Learned estimates of DFT results for real and hypothetical materials (not first-principles results).

NaYTe2 (R-3m) / ML-r2SCAN+rVV10 / mean κ_lat at 300 K with no phonon–isotope scattering (r2SCAN phonon BTE): 2.88 W m⁻¹ K⁻¹
La3Y2Al4SbO16 (Fmm2), O vacancy / ML-DD-RSH-CAM (remark: further charges may be stable) / charge-state transition level (+1/0) referenced to the VBM: 4.11 eV
Sr0.5Ca0.5SnO3/PbSnO3 on GdScO3(001) / an ML model of a dielectric-dependent hybrid + spin-orbit coupling (remark: this method failed a lab check) / conduction band lineup (PbSnO3 measured from Sr0.5Ca0.5SnO3): -0.32 eV
AlPt3O6 (P1) / ML-r²SCAN / bulk modulus K: 223 GPa
NaIn2I3 (R-3) / ML-r2SCAN+rVV10 / enthalpy of formation: -0.79 eV/atom
Np(HPO3)2 (Amm2) / ML-PBEsol+U / static relative permittivity: 7.6
HfFeN2 (I41/amd) / ML-PBEsol + spin-orbit coupling / room-temperature resistivity: 48 uOhm cm
Nb3Cu2Ag2 (Fmmm) / ML-PBEsol / enthalpy of formation: 0.07 eV/atom
Al0.1875Ga0.8125P0.5Sb0.5–GaAs heterointerface, strained to GaAs (110) / ML-HSE06 + spin-orbit coupling (remark: this method failed a lab check) / valence band lineup (Al0.1875Ga0.8125P0.5Sb0.5 measured from GaAs): 0.33 eV
In0.3125Ga0.6875As0.125P0.875–Al0.5Ga0.5As0.9375P0.0625 heterointerface, strained to ZnS0.75Se0.25 (110) / ML-HSE06 + spin-orbit coupling (remark: this method failed a lab check) / valence band lineup (In0.3125Ga0.6875As0.125P0.875 measured from Al0.5Ga0.5As0.9375P0.0625): -0.13 eV
Ba2CaAl2As4 (C2/m), Te atom occupying an As lattice site / ML-HSE06 (remark: further charges may be stable) / charge-state transition level (0/-1) referenced to the VBM: 1.11 eV
Cu3AgGe (P21/m), (10-1) surface / ML-r²SCAN / r2SCAN-calculated fluorine adsorption energy ΔE_F: -0.47 eV
GaAs0.5P0.375Sb0.125–Al0.75Ga0.25As heterointerface, strained to Al0.75Ga0.25As (001) / ML-HSE06 + spin-orbit coupling (remark: this method failed a lab check) / conduction band lineup (Al0.75Ga0.25As measured from GaAs0.5P0.375Sb0.125): 0.06 eV
Se0.47Ge0.37Si0.16 glass / ML-r²SCAN (remark: a learned potential made the glass) / total dielectric constant (electronic + ionic): 14.5
Sr2Pd3O8 (C2/m) / ML-r²SCAN / static relative permittivity: 10.9
Lu4Ru7Ge6 (Im-3m) / ML-r²SCAN / free-carrier plasma frequency: 2.33 eV